# Properties predicted by machine learning for materials that may not exist

We ran ML-RPBE on CuZn (001) in Immm and found that its O adsorption energy (RPBE) is 0.67 eV.

We ran an ML model of the study of adsorption in HSE06+D4 (starting from r2SCAN's structures) on AlZr<sub>4</sub>N<sub>3</sub> (10-10) in P6<sub>3</sub>/mmc and found that its energy of adsorption of OH from the D4-corrected HSE06 hybrid functional is -2.15 eV.

We ran an ML model of the study of adsorption in HSE06+D4 (starting from r2SCAN+rVV10's structures) on the (110) surface of Ti2MoPt in Fm-3m and found that its ΔE<sub>ads</sub> of S (HSE06-D4) is -3.55 eV.

When the (10-110) surface of Cu3Au2Ti2 in R-3m is calculated with ML-r2SCAN, the r2SCAN-calculated fluorine adsorption energy ΔE_F is -2.11 eV.

When the (10-1) surface of Ca3Al2O6 in C2/m is calculated with an ML model of the study of adsorption in HSE06+D4 (starting from r2SCAN's structures), the ΔE<sub>ads</sub> of H (HSE06-D4) is 1.29 eV.

When the (111) surface of Zr4FeRh in I422 is calculated with ML-RPBE, the C adsorption energy (RPBE) is 0.71 eV.

We ran ML-RPBE on the (001) surface of CdCo39Bi39O in Pm and found that its *OH adsorption energy ΔE from RPBE is 0.51 eV.

When the (10-11) surface of Er2Pd11Ga6 in R-3m is calculated with ML-RPBE, the S adsorption energy (RPBE) is -1.59 eV.